Estimates, from a fitted model

It is known that Bi2Eu has an ML-estimated Debye temperature of 190 kelvins. We take the ML-estimated Debye θ of MgSi2Ti to be 660 K. Pd3Rb2S4 exhibits an ML-estimated Debye temperature of 179 K. Near room temperature, the ML-estimated Debye temperature of Sr0.1Ca0.9Co1.588Ni0.302As2 is 277 kelvins.